Estimates from a network trained on simulations for known or invented materials

1. rhombohedral Al₂B₆Mo₃WO₁₈ (#146), temperature: 300 K: ML-r²SCAN+U monoisotopic lattice thermal conductivity 17 W/m-K
2. tetragonal CuGaAlO₄ (#91), temperature: 300 K: ML-r²SCAN monoisotopic lattice thermal conductivity 15 W/m-K